A fitted model's guesses (not simulated directly):

ML-HSE06+SOC run on interface of InGaAs (In content 6.25%) with AlP on GaAs(001) (remark: this method failed a lab check) finished: E_c(AlP) - E_c(In₀.₀₆₂₅Ga₀.₉₃₇₅As) = -0.25 eV
ML-HSE06+SOC run on interface of Al₀.₁₂₅Ga₀.₈₇₅As₀.₃₇₅Sb₀.₆₂₅ with Si on Ge(110) (remark: this method failed a lab check) finished: E_c(Si) - E_c(Al₀.₁₂₅Ga₀.₈₇₅As₀.₃₇₅Sb₀.₆₂₅) = -0.30 eV
ML-HSE06+SOC run on interface of Hg₀.₆₈₇₅Zn₀.₁₈₇₅Cd₀.₁₂₅S₀.₀₆₂₅Te₀.₉₃₇₅ with CdTe on CdTe(001) (remark: this method failed a lab check) finished: E_c(CdTe) - E_c(Hg₀.₆₈₇₅Zn₀.₁₈₇₅Cd₀.₁₂₅S₀.₀₆₂₅Te₀.₉₃₇₅) = 0.82 eV
ML-HSE06+SOC run on interface of CdMgS (Cd content 12.5%) with In₀.₁₂₅Al₀.₇₅Ga₀.₁₂₅P₀.₈₁₂₅Sb₀.₁₈₇₅ on GaAs(001) (remark: this method failed a lab check) finished: E_c(In₀.₁₂₅Al₀.₇₅Ga₀.₁₂₅P₀.₈₁₂₅Sb₀.₁₈₇₅) - E_c(Cd₀.₁₂₅Mg₀.₈₇₅S) = -0.20 eV
ML-HSE06+SOC run on interface of In₀.₅Ga₀.₅As₀.₅Sb₀.₅ with In₀.₆₈₇₅Al₀.₃₁₂₅As₀.₅₆₂₅Sb₀.₄₃₇₅ on InAs(110) (remark: this method failed a lab check) finished: E_c(In₀.₆₈₇₅Al₀.₃₁₂₅As₀.₅₆₂₅Sb₀.₄₃₇₅) - E_c(In₀.₅Ga₀.₅As₀.₅Sb₀.₅) = 0.25 eV
ML-HSE06+SOC run on In0.8125Al0.1875P/In0.1875Al0.25Ga0.5625As0.25Sb0.75 on InP(001) (remark: this method failed a lab check) finished: E_c(In₀.₁₈₇₅Al₀.₂₅Ga₀.₅₆₂₅As₀.₂₅Sb₀.₇₅) - E_c(In₀.₈₁₂₅Al₀.₁₈₇₅P) = 0.26 eV
ML-HSE06+SOC run on AlAs0.4375P0.5625/Al0.75Ga0.25As0.75P0.25 on In0.125Al0.875As(001) (remark: this method failed a lab check) finished: E_c(Al₀.₇₅Ga₀.₂₅As₀.₇₅P₀.₂₅) - E_c(AlAs₀.₄₃₇₅P₀.₅₆₂₅) = 0.26 eV
ML-HSE06+SOC run on interface of Zn₀.₈₁₂₅Mg₀.₁₈₇₅S₀.₁₈₇₅Se₀.₈₁₂₅ with Ge on Ge(110) (remark: this method failed a lab check) finished: E_c(Ge) - E_c(Zn₀.₈₁₂₅Mg₀.₁₈₇₅S₀.₁₈₇₅Se₀.₈₁₂₅) = -0.08 eV
ML-HSE06+SOC run on interface of ZnCdSe (Zn content 37.5%) with InAlAs (In content 31.25%) on InP(001) (remark: this method failed a lab check) finished: E_c(In₀.₃₁₂₅Al₀.₆₈₇₅As) - E_c(Zn₀.₃₇₅Cd₀.₆₂₅Se) = 0.72 eV
ML-HSE06+SOC run on interface of GaAs with In₀.₂₅Al₀.₇₅As₀.₁₈₇₅Sb₀.₈₁₂₅ on GaAs(001) (remark: this method failed a lab check) finished: E_c(In₀.₂₅Al₀.₇₅As₀.₁₈₇₅Sb₀.₈₁₂₅) - E_c(GaAs) = 0.03 eV
ML-HSE06+SOC run on interface of InGaAs (In content 87.5%) with ZnTe on InP(001) (remark: this method failed a lab check) finished: E_c(ZnTe) - E_c(In₀.₈₇₅Ga₀.₁₂₅As) = 1.54 eV
ML-HSE06+SOC run on interface of InGaAs (In content 6.25%) with InAsP (P content 37.5%) on AlAs₀.₃₇₅Sb₀.₆₂₅(001) (remark: this method failed a lab check) finished: E_c(InAs₀.₆₂₅P₀.₃₇₅) - E_c(In₀.₀₆₂₅Ga₀.₉₃₇₅As) = -0.06 eV
ML-HSE06+SOC run on interface of InGaSb (In content 50%) with MgSeTe (Te content 12.5%) on GaAs(001) (remark: this method failed a lab check) finished: E_c(MgSe₀.₈₇₅Te₀.₁₂₅) - E_c(In₀.₅Ga₀.₅Sb) = 0.42 eV
ML-HSE06+SOC run on In0.6875Al0.3125As/In0.5Al0.5As0.75Sb0.25 on InP(001) (remark: this method failed a lab check) finished: E_c(In₀.₅Al₀.₅As₀.₇₅Sb₀.₂₅) - E_c(In₀.₆₈₇₅Al₀.₃₁₂₅As) = 0.32 eV
ML-HSE06+SOC run on interface of InGaAs (In content 62.5%) with In₀.₅Al₀.₂₅Ga₀.₂₅As on InP(001) (remark: this method failed a lab check) finished: E_c(In₀.₅Al₀.₂₅Ga₀.₂₅As) - E_c(In₀.₆₂₅Ga₀.₃₇₅As) = 0.32 eV
ML-HSE06+SOC run on interface of InGaSb (In content 12.5%) with AlGaAs (Al content 25%) on GaAs(110) (remark: this method failed a lab check) finished: E_c(Al₀.₂₅Ga₀.₇₅As) - E_c(In₀.₁₂₅Ga₀.₈₇₅Sb) = 0.33 eV
ML-HSE06+SOC run on interface of In₀.₅Ga₀.₅As₀.₉₃₇₅P₀.₀₆₂₅ with InGaP (In content 75%) on AlAs₀.₄₃₇₅Sb₀.₅₆₂₅(001) (remark: this method failed a lab check) finished: E_c(In₀.₇₅Ga₀.₂₅P) - E_c(In₀.₅Ga₀.₅As₀.₉₃₇₅P₀.₀₆₂₅) = 0.34 eV
ML-HSE06+SOC run on CdTe/In0.25Al0.75As0.25Sb0.75 on ZnTe(001) (remark: this method failed a lab check) finished: E_c(In₀.₂₅Al₀.₇₅As₀.₂₅Sb₀.₇₅) - E_c(CdTe) = 0.44 eV
ML-HSE06+SOC run on interface of InAlAs (In content 87.5%) with In₀.₄₃₇₅Al₀.₅₆₂₅As₀.₄₃₇₅Sb₀.₅₆₂₅ on In₀.₇₅Al₀.₂₅As(001) (remark: this method failed a lab check) finished: E_c(In₀.₄₃₇₅Al₀.₅₆₂₅As₀.₄₃₇₅Sb₀.₅₆₂₅) - E_c(In₀.₈₇₅Al₀.₁₂₅As) = 0.89 eV
ML-HSE06+SOC run on interface of In₀.₂₅Al₀.₆₈₇₅Ga₀.₀₆₂₅As with CdMgS (Cd content 62.5%) on Si₀.₅Ge₀.₅(001) (remark: this method failed a lab check) finished: E_c(Cd₀.₆₂₅Mg₀.₃₇₅S) - E_c(In₀.₂₅Al₀.₆₈₇₅Ga₀.₀₆₂₅As) = -0.54 eV
ML-HSE06+SOC run on interface of AlGaAs (Al content 87.5%) with In₀.₈₇₅Al₀.₁₂₅As₀.₃₇₅P₀.₆₂₅ on InP(110) (remark: this method failed a lab check) finished: E_c(In₀.₈₇₅Al₀.₁₂₅As₀.₃₇₅P₀.₆₂₅) - E_c(Al₀.₈₇₅Ga₀.₁₂₅As) = -0.44 eV
ML-HSE06+SOC run on In0.3125Ga0.6875As0.0625Sb0.9375/In0.5Al0.5As on GaSb(001) (remark: this method failed a lab check) finished: E_c(In₀.₅Al₀.₅As) - E_c(In₀.₃₁₂₅Ga₀.₆₈₇₅As₀.₀₆₂₅Sb₀.₉₃₇₅) = -0.12 eV
ML-HSE06+SOC run on interface of Al₀.₅Ga₀.₅As₀.₈₁₂₅P₀.₁₈₇₅ with In₀.₇₅Al₀.₂₅As₀.₂₅P₀.₇₅ on InP(110) (remark: this method failed a lab check) finished: E_c(In₀.₇₅Al₀.₂₅As₀.₂₅P₀.₇₅) - E_c(Al₀.₅Ga₀.₅As₀.₈₁₂₅P₀.₁₈₇₅) = -0.10 eV
ML-HSE06+SOC run on In0.0625Ga0.9375As/In0.0625Al0.875Ga0.0625As on GaAs(110) (remark: this method failed a lab check) finished: E_c(In₀.₀₆₂₅Al₀.₈₇₅Ga₀.₀₆₂₅As) - E_c(In₀.₀₆₂₅Ga₀.₉₃₇₅As) = 0.20 eV
ML-HSE06+SOC run on In0.3125Al0.0625Ga0.625As0.6875Sb0.3125/Cd0.6875Mg0.3125S0.75Te0.25 on In0.25Al0.75As(110) (remark: this method failed a lab check) finished: E_c(Cd₀.₆₈₇₅Mg₀.₃₁₂₅S₀.₇₅Te₀.₂₅) - E_c(In₀.₃₁₂₅Al₀.₀₆₂₅Ga₀.₆₂₅As₀.₆₈₇₅Sb₀.₃₁₂₅) = -0.07 eV
ML-HSE06+SOC run on interface of Si₀.₄₀₆₂₅Ge₀.₅₃₁₂₅Sn₀.₀₆₂₅ with Ge on In₀.₁₂₅Ga₀.₈₇₅As(001) (remark: this method failed a lab check) finished: E_c(Ge) - E_c(Si₀.₄₀₆₂₅Ge₀.₅₃₁₂₅Sn₀.₀₆₂₅) = 0.09 eV
ML-HSE06+SOC run on In0.6875Ga0.3125As/InAs on In0.8125Ga0.1875As0.3125P0.6875(110) (remark: this method failed a lab check) finished: E_c(InAs) - E_c(In₀.₆₈₇₅Ga₀.₃₁₂₅As) = -0.04 eV
ML-HSE06+SOC run on interface of In₀.₅Ga₀.₅P₀.₉₃₇₅Sb₀.₀₆₂₅ with InAlAs (In content 62.5%) on AlAs(001) (remark: this method failed a lab check) finished: E_c(In₀.₆₂₅Al₀.₃₇₅As) - E_c(In₀.₅Ga₀.₅P₀.₉₃₇₅Sb₀.₀₆₂₅) = -0.16 eV
ML-HSE06+SOC run on interface of MgS with AlAsSb (Sb content 68.75%) on Ge(110) (remark: this method failed a lab check) finished: E_c(AlAs₀.₃₁₂₅Sb₀.₆₈₇₅) - E_c(MgS) = -0.39 eV
ML-HSE06+SOC run on interface of In₀.₅₆₂₅Al₀.₄₃₇₅As₀.₈₁₂₅P₀.₁₈₇₅ with In₀.₄₃₇₅Al₀.₄₃₇₅Ga₀.₁₂₅As₀.₃₁₂₅P₀.₆₈₇₅ on In₀.₂₅Ga₀.₇₅As(001) (remark: this method failed a lab check) finished: E_c(In₀.₄₃₇₅Al₀.₄₃₇₅Ga₀.₁₂₅As₀.₃₁₂₅P₀.₆₈₇₅) - E_c(In₀.₅₆₂₅Al₀.₄₃₇₅As₀.₈₁₂₅P₀.₁₈₇₅) = 0.18 eV
ML-HSE06+SOC run on interface of AlGaSb (Al content 62.5%) with AlAsSb (Sb content 50%) on GaAs(110) (remark: this method failed a lab check) finished: E_c(AlAs₀.₅Sb₀.₅) - E_c(Al₀.₆₂₅Ga₀.₃₇₅Sb) = 0.07 eV
ML-HSE06+SOC run on interface of InGaAs (In content 31.25%) with GaP on GaAs(110) (remark: this method failed a lab check) finished: E_c(GaP) - E_c(In₀.₃₁₂₅Ga₀.₆₈₇₅As) = 0.36 eV